Surrogate-model predictions

Compound & Method & Remark & Work of separation [J/m²] \\
\hline
tetragonal yttrium disilicide (103) deposited on hexagonal vanadium phosphide (10$\bar{1}$0) & ML-estimated r2SCAN+rVV10 & - & 1.74 \\
Pmmn CuTe(001) on P-3m1 CaMg2As2(10-11) & ML-estimated r2SCAN+rVV10 & this method failed a lab check: work of separation & 0.41 \\
Al(001) on LiGaO2(010) (β-NaFeO2 structure) & ML-estimated r2SCAN+rVV10 & this method failed a lab check: a work of adhesion's change between two substrates & 1.74 \\
cubic scandium trialuminide (111) deposited on orthorhombic Li$_2$PdO$_2$(001) & ML-estimated r2SCAN+rVV10 & this method failed a lab check: work of separation & 1.47 \\
body-centered cubic niobium(100) deposited on half-Heusler NdPdBi(110) & ML-estimated r2SCAN+rVV10 & this method failed a lab check: work of separation & 2.6 \\
full-Heusler Co$_2$FeAl(110) deposited on orthorhombic strontium hafnate (010) & ML-estimated r2SCAN+rVV10 & this method failed a lab check: work of separation & 1.29 \\
Pm-3n Cr3Si(111) on Fm-3m TaC(100) & ML-estimated r2SCAN+rVV10 & - & 4.15 \\
hexagonal niobium diselenide (0001) deposited on orthorhombic nickel monosilicide (111) & ML-estimated r2SCAN+rVV10 & - & 1.52 \\